RaAs6O16 (space group Amm2), Mn on As's site; ML-r²SCAN, against HSE06's band edges; defect's deepest level, from the nearer band edge 1.37 eV
orthorhombic CaGaF5 (calcium gallium fluoride) (space group No. 19), at T = 300 K; ML-r2SCAN; lattice thermal diffusivity 0.62 mm²/s
rhombohedral intermetallic Ba2Mg6ZnTi (space group No. 166); ML-r2SCAN; states at the Fermi level 0.562 per eV per atom
AcMg2ScO6 (space group R3), at 300 K; ML-r²SCAN+U; median free path (heat carriers) 51 nm